Approximate values: calculated results with some random noise added.

Evaluating the binding energy (positive if they attract) (between neutral defects) for the Cl_C–Al_Si center in 4H-carborundum (P63mc) with approximate HSE06 gives about 3.69 eV.
With exchange and correlation described by approximate HSE06, the binding energy (positive if they attract) (between neutral defects) for Y on Sn's site next to a vacancy of O in α-SnO (P4/nmm) (remark: Y_Sn–v_O(+1) has rearranged away from the named sites) is -0.01 eV.
Within approximate HSE06, the binding energy (positive if they attract) (between neutral defects) for the Si_Hf–Al_Zr center in ordered Hf0.5Zr0.5O2 (Pc, ordered mixed crystal) comes to about 1.1 eV.
The binding energy (positive if they attract) (between neutral defects) obtained with approximate HSE06 for a vacancy of Sb next to interstitial H in zinc-blende GaSb (F-43m) (remark: v_Sb–H_i can rearrange into a lower defect; v_Sb can rearrange into a lower defect) is 2.13 eV.
Entry for the Vac_Ga–Zn_Ga center in cubic gallium(III) antimonide (remark: the host may rearrange around Zn_Ga–v_Ga(0)): approximate HSE06 binding energy (positive if they attract) (between neutral defects) = 0.48 eV.
For the Vac_N–Be_B center in boron nitride (BN) (F-43m) (remark: v_N can rearrange into a lower defect), we find the approximate HSE06 binding energy (positive if they attract) (between neutral defects) to be 5.7 eV.
Using approximate HSE06, we find that the binding energy (positive if they attract) (between neutral defects) for the S_O–Be_Ga center in monoclinic gallia is 1.38 eV.
The approximate HSE06 number for the binding energy (positive if they attract) (between neutral defects) of the P_Si–As_Si center in 4H-carborundum is about 0.30 eV.
Approximate HSE06 binding energy (positive if they attract) (between neutral defects) for the Pt_Si–Ga_Si center in diamond cubic elemental silicon: 1.10 eV.
Turning to the Te_As–Si_Al center in B3 aluminium arsenide, the approximate HSE06 binding energy (positive if they attract) (between neutral defects) amounts to about 1.4 eV.
